{"compound": "W74B20Ti6 amorphous alloy", "method": "ML-r²SCAN", "remark": "a learned potential made the glass", "bond length averaged over all bonds [Å]": 2.75}
{"compound": "HfCeLi8S8", "space_group": "I4/mmm, tetragonal", "method": "ML-r2SCAN+SOC", "VB spin splitting [meV]": 0.0}
{"compound": "F-43m AlAs(100) with a R-3m KErS2(0001) overlayer", "method": "ML-r2SCAN+rVV10", "shortest nearest-neighbour distance across the interface [Å]": 3.3}
{"compound": "NaRb2SbSe4", "space_group": "I-42m, tetragonal", "method": "ML-r2SCAN and r2SCAN+rVV10", "highest LO frequency of the IR-active modes [cm-1]": 261}
{"compound": "PdGa2Zn6Sr3", "space_group": "R-3m, rhombohedral", "method": "ML-r²SCAN", "remark": "probably metallic, and in good metals electrons carry most of the heat", "minimum phonon thermal conductivity [W m⁻¹ K⁻¹]": 0.58}
{"compound": "PtGd3Te2", "space_group": "P2_1/m, monoclinic", "method": "ML-r2SCAN+rVV10", "min(E_non-FM) − EFM [meV per magnetic atom]": -10}
{"compound": "ZrGa3N3", "space_group": "Pm, monoclinic", "method": "ML-r²SCAN", "daylight transmission at 10 nm thickness [%]": 47}
{"compound": "NiSr2As2", "space_group": "C2/m, monoclinic", "method": "ML-r2SCAN+rVV10", "unscreened Drude plasma energy [eV]": 2.4}
{"compound": "K3Cr(PO4)2", "space_group": "C2/m", "method": "ML-r²SCAN", "valence band DOS mass [mₑ]": 9}
{"compound": "ZrYSi", "space_group": "P4/nmm, tetragonal", "method": "ML-r²SCAN", "absorptive part of the interband relative permittivity at 5 eV": 7.7}
{"compound": "ordered CsLiPS3", "space_group": "C2/m, monoclinic", "method": "ML-r2SCAN+rVV10", "predicted min. direct gap [eV]": 3.1}
{"compound": "Ga2MnF6", "space_group": "C2/c, monoclinic", "method": "ML-r2SCAN+U", "volume dependence of the magnetic moment, ∂ln m/∂ln V": 0.0}
{"compound": "R-3c InF3(0001) with an I4/mmm WSi2(001) overlayer", "method": "ML-r2SCAN+rVV10", "shortest nearest-neighbour distance across the interface [Å]": 1.6}
{"compound": "Al2Ir3Hf", "space_group": "P4/mmm, tetragonal", "method": "ML-r²SCAN", "absorptive part ε2 of the interband dielectric function averaged from 800 to 2500 nm": 9}
{"compound": "In2PdSr2", "space_group": "C2/m, monoclinic", "method": "ML-r²SCAN", "C66 [GPa]": 17}
{"compound": "YScGa8CuPd", "space_group": "I-42m", "method": "ML-r²SCAN", "daylight transmission at 10 nm thickness [%]": 15}
{"compound": "Ir(111) on top of TiO2-terminated SrTiO3(001)", "method": "ML-r2SCAN+rVV10", "remark": "this method failed a lab check", "equilibrium contact angle [deg]": 119}
{"compound": "GaHfAs2O8", "space_group": "I-4", "method": "ML-r²SCAN", "predicted SOC-corrected band gap [eV]": 0.9}
{"compound": "Bi12Nb6ZrO35", "space_group": "F-43m, cubic", "method": "ML-HSE06", "below-gap reflectance": 0.16}
{"compound": "Ho4Er12Zn3Te3Pb2", "space_group": "P-3m1", "method": "ML-r2SCAN+rVV10", "450 nm reflectance [%]": 42}
{"compound": "SnAu6La2P", "space_group": "R-3m, rhombohedral", "method": "ML-r²SCAN", "shear wave velocity [km s⁻¹]": 1.4}
{"compound": "amorphous 60.1BaO–23.1Ta2O5–16.8Al2O3 (mol%)", "method": "ML-r2SCAN with HSE06's shift", "remark": "a learned potential made the glass; this method failed a lab check", "index of refraction at 633 nm": 1.83}
{"compound": "TaAlB3", "space_group": "Cmcm, orthorhombic", "method": "ML-r²SCAN", "formation energy with SOC [eV/atom]": -0.5}
{"compound": "CuPd(110) on top of Sr-terminated SrMoO3(001)", "method": "ML-r2SCAN+rVV10", "remark": "this method failed a lab check", "work of adhesion (limited to the metal's work of cohesion) [J/m^2]": 1.6}